I4/m Ga2Te5(100) on P4/nmm BaHI(001); ML-r2SCAN+rVV10 with HSE06 band edges; hole barrier from Ga₂Te₅ into BaHI 0.10 eV
BeO(0001)B deposited on hexagonal CdS(0001)B, coincidence cell 2; ML-r2SCAN+rVV10 with HSE06 band edges; hole barrier from BeO into CdS -2.21 eV
Ag₂BaSnS₄(010) deposited on Al₅C₃N(0001); ML-r2SCAN+rVV10 with HSE06 band edges; hole barrier from Ag₂BaSnS₄ into Al₅C₃N -0.30 eV
hexagonal BN(0001) deposited on CaNb₂O₄(100); ML-r2SCAN+rVV10 with HSE06 band edges; hole barrier from BN into CaNb₂O₄ -3.77 eV
MgH₂(110) deposited on Cu₂ZnGeTe₄(100); ML-r2SCAN+rVV10 with HSE06 band edges; hole barrier from MgH₂ into Cu₂ZnGeTe₄ -2.81 eV
ScAlN₂(110) [wurtzite (10-10)] deposited on hexagonal ZnS(101̄0) [4H polytype]; ML-r2SCAN+rVV10 with HSE06 band edges; hole barrier from ScAlN₂ into ZnS -0.18 eV
Pnma Ba3SnO(010) on R-3m Ba3As2O8(01-12); ML-r2SCAN+rVV10 with HSE06 band edges; hole barrier from Ba₃SnO into Ba₃As₂O₈ 5.23 eV
ScAlO₃(001) deposited on Ca₂Al₂O₅(010); ML-r2SCAN+rVV10 with HSE06 band edges; hole barrier from ScAlO₃ into Ca₂Al₂O₅ -0.36 eV
YNiSb(100) deposited on SrSnO₃(001); ML-r2SCAN+rVV10 with HSE06 band edges; hole barrier from YNiSb into SrSnO₃ 3.62 eV
R3m Ga3PO7(11-20) on I-42d AgAlS2(101); ML-r2SCAN+rVV10 with HSE06 band edges; hole barrier from Ga₃PO₇ into AgAlS₂ -2.63 eV
K₂SiF₆(110) deposited on SnO₂(100); ML-r2SCAN+rVV10 with HSE06 band edges; hole barrier from K₂SiF₆ into SnO₂ -2.25 eV
Pnma LaInO3(100) on P2/c LuTaO4(11-1); ML-r2SCAN+rVV10 with HSE06 band edges; hole barrier from LaInO₃ into LuTaO₄ 0.28 eV
CrN(100) deposited on BaF₂(110); ML-r2SCAN+rVV10 with HSE06 band edges; hole barrier from CrN into BaF₂ 5.36 eV
cubic GaN(111)A deposited on Ag₂SO₄(001); ML-r2SCAN+rVV10 with HSE06 band edges; hole barrier from GaN into Ag₂SO₄ 0.07 eV
I-42m Ag2ZnSnS4(001) on I-4 Cu2ZnSnS4(001); ML-r2SCAN+rVV10 with HSE06 band edges; hole barrier from Ag₂ZnSnS₄ into Cu₂ZnSnS₄ -0.66 eV
CaBr₂(010) deposited on t-ZrO₂(101); ML-r2SCAN+rVV10 with HSE06 band edges; hole barrier from CaBr₂ into ZrO₂ 1.25 eV